Values estimated by a neural network (not simulated directly):

compound & space group & theory & longitudinal e_max [C m⁻²] \\
\hline
AgAlGeTe4 & I-4 & ML-r2SCAN+rVV10 and r2SCAN & 0.12 \\
RbLaGeSe2S2 & P2_1 & ML-r2SCAN+rVV10 and r2SCAN & 0.28 \\
RbBa(CO3)F & P-6c2 & ML-DFT-r2SCAN & 0.10 \\
Sr4Sn4O11 & P1 & ML-DFT-r2SCAN & 0.94 \\
defect chalcopyrite zinc indium selenide & - & ML-r2SCAN+rVV10 and r2SCAN & 0.27 \\
Zn2PtO4 & I-42m & ML-DFT-r2SCAN & 0.25 \\
bazirite (barium zirconium silicate) & - & ML-DFT-r2SCAN & 0.13 \\
AgGa5S8 & F-43m & ML-DFT-r2SCAN & 0.17 \\
NaYMo3O8 & P3m1 & ML-r2SCAN+U and HSE06 & 0.33 \\
ZnAl2Te4 (zinc aluminum telluride) & I-42m & ML-r2SCAN+rVV10 and r2SCAN & 0.06 \\
Ba2CdSnSe2S2 & Fmm2 & ML-DFT-r2SCAN & 0.63 \\
Be2Cd18Te6S11O3 & R3m & ML-r2SCAN+rVV10 and r2SCAN & 0.35 \\
Sr2ZnZrO5 & Cmc2_1 & ML-DFT-r2SCAN & 1.55 \\
Pb2BiAuS4 & Cm & ML-DFT-r2SCAN & 1.71 \\
SrP2S4 & Cc & ML-DFT-r2SCAN & 0.57 \\
Al2In25Ga5P32 & P1 & ML-r2SCAN+rVV10 and r2SCAN & 0.07 \\
RbB3O5 (rubidium triborate) & Pna2_1 & ML-DFT-r2SCAN & 0.24 \\
LiMn7In6Sn3O26 & Cmc2_1 & ML-r2SCAN+U and HSE06 & 0.52 \\
LiBe2InTe4 & I-4 & ML-r2SCAN+rVV10 and r2SCAN & 0.07 \\
Sr5CaAl2O8F2 & Fmm2 & ML-DFT-r2SCAN & 0.29 \\
PbZn26S27 & F-43m & ML-DFT-r2SCAN & 0.14 \\
CaGaH5 & Pna2_1 & ML-DFT-r2SCAN & 0.48 \\
NdThB2CN3 & R32 & ML-DFT-r2SCAN & 0.74 \\
YGdO3 & R3c & ML-DFT-r2SCAN & 0.66 \\